AlAs0.875Sb0.125/Zn0.125Cd0.875S0.625Se0.375 on CdS0.5625Se0.4375(110)
functional: ML-HSE06 with spin–orbit coupling
remark: this method failed a lab check
valence band lineup (first layer measured from the second layer): 1.1 eV

junction between InAsSb (Sb content 12.5%) and AlAsSb (Sb content 68.75%), coherently strained to (001)-oriented InAs
functional: ML-HSE06 with spin–orbit coupling
remark: this method failed a lab check
valence band lineup (first layer measured from the second layer): 0.1 eV

In0.4375Al0.0625Ga0.5As/In0.5Al0.5P on InP(001)
functional: ML-HSE06 with spin–orbit coupling
remark: this method failed a lab check
valence band lineup (first layer measured from the second layer): 0.5 eV

junction between GaAs and ZnCdSe (Zn content 93.75%), coherently strained to (001)-oriented GaAs
functional: ML-HSE06 with spin–orbit coupling
remark: this method failed a lab check
valence band lineup (first layer measured from the second layer): 0.9 eV

junction between InAlN (In content 25%) and InGaN (In content 25%), coherently strained to (0001)-oriented In₀.₁₂₅Ga₀.₈₇₅N
functional: ML-HSE06 with spin–orbit coupling
remark: this method failed a lab check
valence band lineup (first layer measured from the second layer): -0.4 eV

junction between In₀.₅Al₀.₁₂₅Ga₀.₃₇₅As and GaAsSb (Sb content 50%), coherently strained to (110)-oriented InP₀.₇₅Sb₀.₂₅
functional: ML-HSE06 with spin–orbit coupling
remark: this method failed a lab check
valence band lineup (first layer measured from the second layer): -0.4 eV

junction between In₀.₈₁₂₅Ga₀.₁₈₇₅As₀.₀₆₂₅P₀.₉₃₇₅ and GaAsSb (Sb content 75%), coherently strained to (001)-oriented In₀.₃₇₅Al₀.₆₂₅Sb
functional: ML-HSE06 with spin–orbit coupling
remark: this method failed a lab check
valence band lineup (first layer measured from the second layer): -0.6 eV

junction between In₀.₅Al₀.₄₃₇₅Ga₀.₀₆₂₅As and SiGe (Ge content 15.625%), coherently strained to (001)-oriented GaAs
functional: ML-HSE06 with spin–orbit coupling
remark: this method failed a lab check
valence band lineup (first layer measured from the second layer): -0.1 eV

junction between InGaN (In content 12.5%) and In₀.₁₂₅Al₀.₃₇₅Ga₀.₅N, coherently strained to (101̄0)-oriented Al₀.₆₂₅Ga₀.₃₇₅N
functional: ML-HSE06 with spin–orbit coupling
remark: this method failed a lab check
valence band lineup (first layer measured from the second layer): 0.3 eV

junction between In₀.₃₁₂₅Ga₀.₆₈₇₅As₀.₂₅P₀.₇₅ and AlSb, coherently strained to (001)-oriented In₀.₆₂₅Al₀.₃₇₅As
functional: ML-HSE06 with spin–orbit coupling
remark: this method failed a lab check
valence band lineup (first layer measured from the second layer): -0.4 eV

junction between In₀.₇₅Al₀.₂₅P₀.₉₃₇₅Sb₀.₀₆₂₅ and InAlAs (In content 50%), coherently strained to (001)-oriented GaP
functional: ML-HSE06 with spin–orbit coupling
remark: this method failed a lab check
valence band lineup (first layer measured from the second layer): -0.1 eV

In0.625Ga0.375As0.6875P0.3125/In0.4375Al0.5625As on InP(110)
functional: ML-HSE06 with spin–orbit coupling
remark: this method failed a lab check
valence band lineup (first layer measured from the second layer): 0.2 eV

junction between ZnSTe (Te content 31.25%) and MgSe, coherently strained to (001)-oriented GaAs
functional: ML-HSE06 with spin–orbit coupling
remark: this method failed a lab check
valence band lineup (first layer measured from the second layer): 1.2 eV

Ge/Si0.375Ge0.625 on Si0.6875Ge0.3125(001)
functional: ML-HSE06 with spin–orbit coupling
remark: this method failed a lab check
valence band lineup (first layer measured from the second layer): 0.4 eV

AlAs0.125Sb0.875/Al0.1875Ga0.8125As0.125Sb0.875 on In0.27Ga0.73As(110)
functional: ML-HSE06 with spin–orbit coupling
remark: this method failed a lab check
valence band lineup (first layer measured from the second layer): -0.4 eV

junction between GaSb and In₀.₂₅Al₀.₇₅As₀.₆₈₇₅Sb₀.₃₁₂₅, coherently strained to (001)-oriented In₀.₇₅Al₀.₂₅As
functional: ML-HSE06 with spin–orbit coupling
remark: this method failed a lab check
valence band lineup (first layer measured from the second layer): 0.8 eV

Hg0.625Zn0.375S0.8125Te0.1875/AlAs0.5625P0.4375 on GaAs(001)
functional: ML-HSE06 with spin–orbit coupling
remark: this method failed a lab check
valence band lineup (first layer measured from the second layer): 0.2 eV

InAs0.6875P0.3125/CdS0.8125Se0.1875 on GaSb(110)
functional: ML-HSE06 with spin–orbit coupling
remark: this method failed a lab check
valence band lineup (first layer measured from the second layer): 1.0 eV

junction between In₀.₂₅Al₀.₇₅As₀.₆₂₅P₀.₃₇₅ and InAlAs (In content 62.5%), coherently strained to (001)-oriented GaAs
functional: ML-HSE06 with spin–orbit coupling
remark: this method failed a lab check
valence band lineup (first layer measured from the second layer): -0.5 eV

junction between In₀.₆₂₅Ga₀.₃₇₅As₀.₅Sb₀.₅ and In₀.₅Ga₀.₅As₀.₃₁₂₅Sb₀.₆₈₇₅, coherently strained to (110)-oriented InP
functional: ML-HSE06 with spin–orbit coupling
remark: this method failed a lab check
valence band lineup (first layer measured from the second layer): -0.2 eV

junction between InAlP (In content 37.5%) and In₀.₄₃₇₅Al₀.₅₆₂₅As₀.₈₇₅Sb₀.₁₂₅, coherently strained to (001)-oriented GaAs
functional: ML-HSE06 with spin–orbit coupling
remark: this method failed a lab check
valence band lineup (first layer measured from the second layer): -0.9 eV

junction between Zn₀.₅₆₂₅Mg₀.₄₃₇₅S₀.₆₈₇₅Se₀.₃₁₂₅ and Hg₀.₀₆₂₅Zn₀.₉₃₇₅S₀.₅₆₂₅Te₀.₄₃₇₅, coherently strained to (110)-oriented Cd₀.₆₂₅Mg₀.₃₇₅S
functional: ML-HSE06 with spin–orbit coupling
remark: this method failed a lab check
valence band lineup (first layer measured from the second layer): -1.1 eV

junction between Ge and Al₀.₀₆₂₅Ga₀.₉₃₇₅As₀.₈₁₂₅P₀.₁₈₇₅, coherently strained to (001)-oriented Si₀.₇₁₈₇₅Ge₀.₂₈₁₂₅
functional: ML-HSE06 with spin–orbit coupling
remark: this method failed a lab check
valence band lineup (first layer measured from the second layer): 0.7 eV

In0.1875Ga0.8125As0.6875Sb0.3125/GaP0.25Sb0.75 on GaAs0.8125Sb0.1875(001)
functional: ML-HSE06 with spin–orbit coupling
remark: this method failed a lab check
valence band lineup (first layer measured from the second layer): -0.3 eV

junction between InP and CdSSe (Se content 31.25%), coherently strained to (001)-oriented GaAs
functional: ML-HSE06 with spin–orbit coupling
remark: this method failed a lab check
valence band lineup (first layer measured from the second layer): 0.7 eV

junction between InGaAs (In content 25%) and GaAsP (P content 31.25%), coherently strained to (001)-oriented AlP
functional: ML-HSE06 with spin–orbit coupling
remark: this method failed a lab check
valence band lineup (first layer measured from the second layer): 0.3 eV

junction between InAsP (P content 68.75%) and InAlP (In content 81.25%), coherently strained to (001)-oriented InP
functional: ML-HSE06 with spin–orbit coupling
remark: this method failed a lab check
valence band lineup (first layer measured from the second layer): 0.3 eV

junction between GaAsSb (Sb content 12.5%) and In₀.₄₃₇₅Ga₀.₅₆₂₅As₀.₄₃₇₅P₀.₅₆₂₅, coherently strained to (001)-oriented InP
functional: ML-HSE06 with spin–orbit coupling
remark: this method failed a lab check
valence band lineup (first layer measured from the second layer): 0.4 eV

In0.375Ga0.625N/Al0.25Ga0.75N on GaN(0001)
functional: ML-HSE06 with spin–orbit coupling
remark: this method failed a lab check
valence band lineup (first layer measured from the second layer): 0.6 eV

junction between In₀.₅Al₀.₁₈₇₅Ga₀.₃₁₂₅As and Zn₀.₄₃₇₅Cd₀.₃₁₂₅Mg₀.₂₅Se₀.₆₂₅Te₀.₃₇₅, coherently strained to (110)-oriented Ge
functional: ML-HSE06 with spin–orbit coupling
remark: this method failed a lab check
valence band lineup (first layer measured from the second layer): 0.4 eV

junction between CdMgS (Cd content 18.75%) and GaAsP (P content 43.75%), coherently strained to (001)-oriented GaAs
functional: ML-HSE06 with spin–orbit coupling
remark: this method failed a lab check
valence band lineup (first layer measured from the second layer): -2.1 eV

junction between GaAsSb (Sb content 37.5%) and HgMgSe (Hg content 43.75%), coherently strained to (001)-oriented InP
functional: ML-HSE06 with spin–orbit coupling
remark: this method failed a lab check
valence band lineup (first layer measured from the second layer): 1.2 eV